# Output of a DFT surrogate for known or invented materials (not simulated directly)

Calculations on C7H10F6O4 (C2/c) with ML-r2SCAN with spin–orbit coupling yield a conduction spin splitting coefficient α of 0.000 eV Å.

With ML-r2SCAN, we obtain for ZrTa4Ir5 (P4/mmm) a reflectance (633 nm) of 42 %.

Calculations on BaSb2Te2S2 (R-3m) with ML-r2SCAN+rVV10 yield a predicted least direct gap of 0.8 eV.

Calculations on Ra2Ti4Zn2MoO15 (P63) with ML-r2SCAN shifted to the HSE06 gap yield a Abbe number of 23.